Estimates for ideal, clean interfaces

{"compound": "film of rhombohedral NaScO2 (0001) on trigonal Cs2PtC2 (11-20)", "method": "ML-r2SCAN+rVV10", "work of separation W_sep [J/m2]": 0.67}
{"compound": "P21/c MoO2(100) on P-3m1 ZrS2(0001)", "method": "ML-r2SCAN+rVV10", "remark": "this method failed a lab check: work of separation", "work of separation W_sep [J/m2]": 0.53}